ML estimates for known or invented materials (not first-principles results):

According to ML-DD-RSH-CAM, S(Si) in SiMoS₄ (space group No. 58) (remark: further charges may be stable) has a (0/-1) level relative to the valence band maximum of 1.2 eV. According to ML-r2SCAN with HSE06 band edges, Zn(Ga) in ordered AgGa₀.₅Al₀.₅S₂ (space group No. 82) (remark: further charges may be stable) has a (0/-1) level relative to the valence band maximum of 0.4 eV. According to ML-r2SCAN with HSE06 band edges, N on O's site in BaSi4O9 (space group P321) (remark: further charges may be stable) has a (0/-1) level relative to the valence band maximum of 2.5 eV. According to ML-DD-RSH-CAM, Va(Cu) in CuBe₃Ag₂Se₂ (space group No. 115) (remark: further charges may be stable) has a (0/-1) level relative to the valence band maximum of 0.1 eV. According to ML-r2SCAN with HSE06 band edges, N(O) in SrY₂Si₃O₁₀ (space group No. 2) (remark: further charges may be stable) has a (0/-1) level relative to the valence band maximum of 2.6 eV. According to ML-r2SCAN+rVV10 with HSE06 band edges, Te on Se's site in BaSe2 (space group C2/c) (remark: further charges may be stable) has a (0/-1) level relative to the valence band maximum of 1.6 eV. According to ML-DFT-HSE06, Sb on Te's site in FeTe2 (space group Pnnm) (remark: further charges may be stable) has a (0/-1) level relative to the valence band maximum of 0.1 eV. At the ML-r2SCAN with HSE06 band edges level, Al on Si's site in Si2(CN2)N2 (space group Aea2) (remark: further charges may be stable) shows a (0/-1) level relative to the valence band maximum of 1.3 eV. At the ML-r2SCAN with HSE06 band edges level, Sn(Bi) in Ca₃BiN (space group No. 221) (remark: further charges may be stable) shows a (0/-1) level relative to the valence band maximum of 0.1 eV. At the ML-r2SCAN with HSE06 band edges level, Li(Zn) in SrZn₂As₂ (space group No. 62) (remark: further charges may be stable) shows a (0/-1) level relative to the valence band maximum of 0.0 eV. At the ML-r2SCAN+rVV10 with HSE06 band edges level, Hᵢ in MoSeS (space group No. 160) (remark: further charges may be stable) shows a (0/-1) level relative to the valence band maximum of 1.2 eV. At the ML-DFT-HSE06 level, Se on Zn's site in MgZn2Se3 (space group Cc) (remark: further charges may be stable) shows a (0/-1) level relative to the valence band maximum of 2.0 eV. At the ML-r2SCAN with HSE06 band edges level, S(F) in ZnPtF₆ (space group No. 148) (remark: further charges may be stable) shows a (0/-1) level relative to the valence band maximum of 3.5 eV. At the ML-DFT-HSE06 level, Tb on Hf's site in Hf3ZrO8 (space group P-1) (remark: further charges may be stable; 4f levels left out) shows a (0/-1) level relative to the valence band maximum of 0.5 eV. At the ML-DD-RSH-CAM level, Al on Sr's site in Sr3Al2As4 (space group C2/c) (remark: further charges may be stable) shows a (0/-1) level relative to the valence band maximum of 1.3 eV. According to ML-DFT-HSE06, F vacancy in NaAgAu2F8 (space group P1) (remark: further charges may be stable) has a (0/-1) level relative to the valence band maximum of 2.4 eV.